Rough figures, taken from calculations and perturbed at random

| Compound | Space group | System | Method | Remark | Result |
|---|---|---|---|---|---|
| 4H-silicon carbide | P63mc | Al-Mg pair (AlSi–MgSi) | approximate HSE06 | - | (2−/3−) defect level above the top of the valence band 1.37 eV |
| w-aluminum nitride | - | C-Si pair (CN–SiAl) | approximate HSE06 | - | (2+/+) defect level above the top of the valence band 0.15 eV |
| rock-salt magnesium oxide | - | N-Ti pair (NO–TiMg) | approximate HSE06 | - | (2+/+) defect level above the top of the valence band 0.2 eV |
| β-gallium oxide | C2/m | Fe-S pair (FeGa–SO) | approximate HSE06 | - | (0/−) defect level above the top of the valence band 3.37 eV |
| alpha-quartz silica | - | Al-Hf pair (AlSi–HfSi) | approximate HSE06 | the host may rearrange around Al_Si–Hf_Si(+1) | (+/0) defect level above the top of the valence band 0.2 eV |
| β-silicon nitride | P63/m | O-vacancy pair (ON–VN) | approximate HSE06 | the host may rearrange around O_N–v_N(-3); the host may rearrange around O_N–v_N(-4); O_N–v_N(-4) may not be converged | (3−/4−) defect level above the top of the valence band 5.47 eV |
| diamond-cubic germanium | Fd-3m | vacancy-vacancy pair (VGe–VGe) | approximate HSE06 | v_Ge–v_Ge(0) may not be converged | (0/2−) defect level above the top of the valence band -0.09 eV |
| diamond cubic Si | Fd-3m | B on Si's site next to Ga on Si's site | approximate HSE06 | - | (−/2−) defect level above the top of the valence band 0.17 eV |
| rhombohedral lanthanum aluminate | - | Ca-N pair (CaLa–NO) | approximate HSE06 | - | (3+/2+) defect level above the top of the valence band 1.28 eV |
| hafnium silicate | I41/amd | F-N pair (FO–NO) | approximate HSE06 | - | (3+/2+) defect level above the top of the valence band 0.85 eV |
| hafnium oxide | Pca21 | N-Y pair (NO–YHf) | approximate HSE06 | - | (0/2−) defect level above the top of the valence band 2.22 eV |
| rutile tin dioxide | P42/mnm | Ga-In pair (GaSn–InSn) | approximate HSE06 | the host may rearrange around Ga_Sn–In_Sn(0) | (0/−) defect level above the top of the valence band 1.38 eV |
| hexagonal gallium nitride | - | As-Fe pair (AsN–FeGa) | approximate HSE06 | - | (2+/+) defect level above the top of the valence band 0 eV |
| boron nitride | F-43m | Be-vacancy pair (BeB–VN) | approximate HSE06 | - | (2+/+) defect level above the top of the valence band 1.06 eV |
| monoclinic zirconia | P21/c | N-Si pair (NO–SiZr) | approximate HSE06 | N_O–Si_Zr(+4) has rearranged away from the named sites | (4+/3+) defect level above the top of the valence band 1.46 eV |
| cubic diamond (carbon) | - | O-Sn pair (OC–SnC) | approximate HSE06 | - | (0/−) defect level above the top of the valence band 3.36 eV |